Estimated by a model fitted to DFT

Crystal; Space group; Case; Method; Result
2H-WSe2; -; defect pair of a lithium dopant on a tungsten site and a zirconium dopant on a tungsten site (Li(W)–Zr(W)); ML-HSE06; pair binding energy ((Li(W)–Zr(W))× from Li(W)× + Zr(W)×, positive if bound) 1.15 eV
bixbyite In2O3; Ia-3, cubic; defect pair of a beryllium dopant on an indium site and a silicon dopant on an oxygen site (Be(In)–Si(O)); ML-predicted HSE06; pair binding energy (Fermi level at the host's own trapped hole's level, positive if bound) 2.66 eV
A-La2O3; -; defect pair of a calcium dopant on a lanthanum site and an oxygen self-interstitial (Ca(La)–O(i)); ML-HSE06; pair binding energy (neutral defects, positive if bound) 0.55 eV
monoclinic ZrO2; P21/c, monoclinic; defect pair of a strontium dopant on a zirconium site and a tantalum dopant on a zirconium site (Sr(Zr)–Ta(Zr)); surrogate HSE06; pair binding energy ((Sr(Zr)–Ta(Zr))′ from Sr(Zr)′′ + Ta(Zr)•, positive if bound) 0.51 eV
diamond cubic Si; Fd-3m; Zr on Si's site next to a vacancy of Si; surrogate HSE06; pair binding energy (neutral defects, positive if bound) 1.67 eV
HfSiO4; I41/amd; Ag on Si's site next to Si on Hf's site; estimated HSE06; pair binding energy (neutral defects, positive if bound) 1.51 eV
zinc-blende GaAs; F-43m, cubic; defect pair of a tellurium dopant on an arsenic site and a tungsten dopant on a gallium site (Te(As)–W(Ga)); ML-estimated HSE06; pair binding energy ((Te(As)–W(Ga))• from Te(As)• + W(Ga)×, positive if bound) 0.31 eV
4H-SiC; P63mc; As on Si's site next to interstitial Cl; estimated HSE06; pair binding energy ((As(Si)–Cl(i))•• from As(Si)• + Cl(i)•, positive if bound) -0.48 eV
zinc-blende SiGe; -; defect pair of a magnesium dopant on a silicon site and an antimony dopant on a silicon site (Mg(Si)–Sb(Si)), ordered alloy phase; ML-predicted HSE06; pair binding energy (n-type limit, EF = Ec, positive if bound) 0.55 eV
wurtzite AlN; P63mc; Cd on Al's site next to interstitial N; ML-predicted HSE06; pair binding energy (neutral defects, positive if bound) 2.21 eV
α-Al2O3; R-3c; Zr on Al's site next to interstitial F; surrogate HSE06; pair binding energy ((Zr(Al)–F(i))•• from Zr(Al)• + F(i)•, positive if bound) 0.04 eV
monoclinic HfO2; P21/c, monoclinic; defect pair of a tantalum dopant on a hafnium site and copper in an interstitial position (Ta(Hf)–Cu(i)); ML-HSE06; pair binding energy ((Ta(Hf)–Cu(i))′ from Ta(Hf)× + Cu(i)′, positive if bound) 0.52 eV
HfZrO4; Pc; Ge on Hf's site next to La on Hf's site, an ordered alloy; ML-estimated HSE06; pair binding energy ((Ge(Hf)–La(Hf))•• from Ge(Hf)• + La(Hf)•, positive if bound) 0.42 eV
zinc-blende ZnS; -; defect pair of an indium dopant on a zinc site and cobalt in an interstitial position (In(Zn)–Co(i)); ML-HSE06; pair binding energy ((In(Zn)–Co(i))•• from In(Zn)• + Co(i)•, positive if bound) -0.43 eV
wurtzite ZnO; P63mc, hexagonal; defect pair of a phosphorus dopant on an oxygen site and a silicon dopant on a zinc site (P(O)–Si(Zn)); surrogate HSE06; pair binding energy (n-type limit, EF = Ec, positive if bound) 1.36 eV
zinc-blende GaP; F-43m; Al on Ga's site next to W on Ga's site; ML-HSE06; pair binding energy ((Al(Ga)–W(Ga))• from Al(Ga)× + W(Ga)•, positive if bound) 0.03 eV